{"formula": "AuCl6Np", "sg": "P-1", "xc": "ML-r²SCAN+rVV10", "electron effective mass [electron masses]": 7.1}
{"formula": "Ca2Cl8In3", "sg": "P-1", "xc": "ML-r²SCAN+rVV10", "electron effective mass [electron masses]": 4.6}
{"formula": "K2MnAs2S6", "sg": "P21/c", "xc": "ML-r²SCAN+rVV10", "electron effective mass [electron masses]": 3.1}
{"formula": "Ag2BaO4Si", "sg": "I-4", "xc": "ML-HSE06 with spin-orbit coupling where it matters", "electron effective mass [electron masses]": 0.43}
{"formula": "Se3TeZn4", "sg": "Pm", "xc": "ML-r²SCAN+rVV10", "electron effective mass [electron masses]": 0.135}
{"formula": "GeK2Te4Zn", "sg": "I-42m", "xc": "ML-r²SCAN+rVV10", "electron effective mass [electron masses]": 0.32}
{"formula": "CsIn5S7", "sg": "P21/m", "xc": "ML-DFT (r2SCAN)", "electron effective mass [electron masses]": 0.48}
{"formula": "Mo10O33Rb6", "sg": "P-1", "xc": "ML-DFT (r2SCAN)", "electron effective mass [electron masses]": 27.6}
{"formula": "GaO6Ru2Ti", "sg": "R3", "xc": "ML-r²SCAN+U", "electron effective mass [electron masses]": 5.6}
{"formula": "La2GeBr2", "sg": "P-3m1", "xc": "ML-r²SCAN+rVV10", "electron effective mass [electron masses]": 0.38}
{"formula": "BaCa3Mg8S12", "sg": "Pnma", "xc": "ML-HSE06 with spin-orbit coupling where it matters, over all directions", "electron effective mass [electron masses]": 0.55}
{"formula": "Ba2OTe", "sg": "Pnma", "xc": "ML-r²SCAN+rVV10", "electron effective mass [electron masses]": 0.54}
{"formula": "C6H8Sr2F6N4", "sg": "C2/c", "xc": "ML-r²SCAN+rVV10", "electron effective mass [electron masses]": 5.6}
{"formula": "MnS3Sr2", "sg": "Pmn21", "xc": "ML-DFT (r2SCAN)", "electron effective mass [electron masses]": 0.67}
{"formula": "F9K3PdZn2", "sg": "P-3m1", "xc": "ML-DFT (r2SCAN)", "electron effective mass [electron masses]": 3.9}
{"formula": "F5Gd12O16", "sg": "P-1", "xc": "ML-DFT (r2SCAN)", "electron effective mass [electron masses]": 6.0}
{"formula": "InScSe3Zn", "sg": "Cmcm", "xc": "ML-r²SCAN+rVV10", "electron effective mass [electron masses]": 0.84}
{"formula": "H6N4Sn4", "sg": "C2/c", "xc": "ML-r²SCAN+rVV10", "electron effective mass [electron masses]": 0.49}
{"formula": "HgMg2OS2", "sg": "Amm2", "xc": "ML-DFT (r2SCAN)", "electron effective mass [electron masses]": 0.273}
{"formula": "Ca4GeI4", "sg": "C2/m", "xc": "ML-r²SCAN+rVV10", "electron effective mass [electron masses]": 0.45}
{"formula": "Cs2HgHBr5", "sg": "Cmc21", "xc": "ML-r²SCAN+rVV10", "electron effective mass [electron masses]": 0.52}
{"formula": "O12Pb3Ti2Zr", "sg": "P2/c", "xc": "ML-DFT (r2SCAN)", "electron effective mass [electron masses]": 0.48}
{"formula": "La3LuSb4O16", "sg": "P1", "xc": "ML-DFT (r2SCAN)", "electron effective mass [electron masses]": 0.51}
{"formula": "BiLi4O6Ta", "sg": "P3", "xc": "ML-r²SCAN+U", "electron effective mass [electron masses]": 1.10}